At the ML model of a dielectric-dependent hybrid + spin-orbit coupling level, β-Al₁.₂₅Ga₀.₇₅O₃/β-Al₀.₅Ga₁.₅O₃, coherently strained to (001)-oriented β-Ga₂O₃ (remark: this method failed a lab check) shows an E_c(second layer) - E_c(first layer) of -0.72 eV.
At the ML model of a dielectric-dependent hybrid + spin-orbit coupling level, β-In₀.₅Ga₁.₅O₃/β-Al₀.₇₅In₀.₅Ga₀.₇₅O₃, coherently strained to (001)-oriented β-Ga₂O₃ (remark: this method failed a lab check) shows an E_c(second layer) - E_c(first layer) of 0.38 eV.
According to an ML model of a dielectric-dependent hybrid + spin-orbit coupling, PbZr₀.₅Ti₀.₅O₃/LaScO₃, coherently strained to (001)-oriented BaSnO₃ (remark: this method failed a lab check) has an E_c(second layer) - E_c(first layer) of 2.01 eV.
According to an ML model of a dielectric-dependent hybrid + spin-orbit coupling, NaTaO₃/SrHf₀.₂₅Ti₀.₇₅O₃, coherently strained to (001)-oriented SrSnO₃ (remark: this method failed a lab check) has an E_c(second layer) - E_c(first layer) of -0.23 eV.
At the ML model of a dielectric-dependent hybrid + spin-orbit coupling level, β-Al0.75Ga1.25O3/β-Al0.5In0.25Ga1.25O3 on β-Al0.5Ga1.5O3(−201) (remark: this method failed a lab check) shows an E_c(second layer) - E_c(first layer) of -0.35 eV.
At the ML model of a dielectric-dependent hybrid + spin-orbit coupling level, PbSnO₃/LaAl₀.₅In₀.₅O₃, coherently strained to (001)-oriented BiGa₀.₇₅Sc₀.₂₅O₃ (remark: this method failed a lab check) shows an E_c(second layer) - E_c(first layer) of 2.52 eV.
At the ML model of a dielectric-dependent hybrid + spin-orbit coupling level, LaYO₃/BaZr₀.₅Ti₀.₅O₃, coherently strained to (001)-oriented BaZrO₃ (remark: this method failed a lab check) shows an E_c(second layer) - E_c(first layer) of -2.77 eV.
According to an ML model of a dielectric-dependent hybrid + spin-orbit coupling, β-AlGaO₃/β-Ga₂O₃, coherently strained to (2̄01)-oriented β-Al₀.₇₅In₀.₅Ga₀.₇₅O₃ (remark: this method failed a lab check) has an E_c(second layer) - E_c(first layer) of -0.79 eV.
According to an ML model of a dielectric-dependent hybrid + spin-orbit coupling, PbSnO₃/LaGa₀.₇₅In₀.₂₅O₃, coherently strained to (001)-oriented NdScO₃ (remark: this method failed a lab check) has an E_c(second layer) - E_c(first layer) of 1.68 eV.
According to an ML model of a dielectric-dependent hybrid + spin-orbit coupling, BaSnO3/AgSbO3 on LaScO3(001) (remark: this method failed a lab check) has an E_c(second layer) - E_c(first layer) of -1.35 eV.
According to an ML model of a dielectric-dependent hybrid + spin-orbit coupling, SrHfO₃/KTaO₃, coherently strained to (001)-oriented Ca₀.₅Pb₀.₅Zr₀.₇₅Ti₀.₂₅O₃ (remark: this method failed a lab check) has an E_c(second layer) - E_c(first layer) of -2.35 eV.
According to an ML model of a dielectric-dependent hybrid + spin-orbit coupling, KTa₀.₇₅Nb₀.₂₅O₃/La₀.₅Y₀.₅Al₀.₂₅Sc₀.₇₅O₃, coherently strained to (001)-oriented SrTiO₃ (remark: this method failed a lab check) has an E_c(second layer) - E_c(first layer) of 3.10 eV.